These calculated values have been blurred a little, so none is exact

We ran approximate HSE06 on C on Si's site next to interstitial Cu in low quartz (SiO2) (remark: C_Si–Cu_i can rearrange into a lower defect) and found that its reaction energy gain for C_Si(0) + Cu_i(+1) → C_Si–Cu_i(+1) is 0.25 eV. We ran approximate HSE06 on La on Hf's site next to Sr on Hf's site in polar orthorhombic HfO2 and found that its charge-conserving binding energy for La_Hf(-1) + Sr_Hf(0) → La_Hf–Sr_Hf(-1) is 0.46 eV. When the B_Mg-Sc_Mg complex in B1 MgO is calculated with approximate HSE06, the pair binding energy at total charge -1 is 1.39 eV. We ran approximate HSE06 on the nearest-neighbour configuration of N on the Si sublattice and a single Pt atom replacing Si in silicon and found that its binding energy (positive if they attract) (Fermi level at the valence band's top) is 0.88 eV. When sulfur substituting for carbon beside substitutional arsenic on the carbon sublattice in diamond (C) is calculated with approximate HSE06 (remark: As_C–S_C(+3) may not be converged), the binding energy (positive if they attract) (As_C(+1) + S_C(+2) → As_C–S_C(+3)) is -3.01 eV. When S on O's site next to interstitial Li in β-Ga2O3 (C2/m) is calculated with approximate HSE06 (remark: S_O–Li_i(+5) may not be converged; S_O(+4) may not be converged; the host may rearrange around S_O(+4)), the binding energy of the complex formed via S_O(+4) + Li_i(+1) → S_O–Li_i(+5) is -1.23 eV. We ran approximate HSE06 on the nearest-neighbour pair of substitutional B on the C site and substitutional N on the C site in 3C-SiC and found that its E_B (neutral) is 1.93 eV. We ran approximate HSE06 on C at a N site beside a B_Si substitution in β-Si3N4 and found that its pair binding energy (B_Si(-1) + C_N(+1) → B_Si–C_N(0)) is 1.15 eV.